A fitted model's guesses for known or invented materials (not first-principles results)

[ML-r²SCAN] NbNi3 contact to BeTe(110): interfacial energy σ = 1.21 J/m^2
[ML-r²SCAN+U+rVV10] WTeO6 (P-1), (102)-oriented surface: E_surf = 1.23 J/m^2
[ML-HSE06] MgSb2S4 (Fd-3m), (110)-oriented surface, from the bulk band edges: IP = 5.68 eV
[ML-r²SCAN+rVV10] GaN(110) (F-43m)/ZnSiAs2(110) (I-42d) interface (remark: this method failed a lab check): work of separation per unit area = 1.58 J/m^2
[ML-r²SCAN+rVV10] disodium trisulfide (Imm2): predicted energy band gap = 1.35 eV
[ML-r²SCAN] amorphous Ba58Ta25P17 oxide (remark: a learned potential made the glass): static dielectric constant = 12.9
[ML-r²SCAN] V4CN (C2/m), (100)-oriented surface: work function = 4.66 eV
[ML-r²SCAN+rVV10 with HSE06 band edges] Au(001)/LaAlO3(11−20) (rhombohedral perovskite structure) interface: Schottky barrier height for electrons = 2.04 eV